Output of a DFT surrogate (not calculations):

Formula	Symmetry	System	Method	Adsorption energy of atomic nitrogen at the GGA-RPBE level [eV]
intermetallic SrMg2Sn4	C2/c	(110)-oriented surface	ML-RPBE	0.31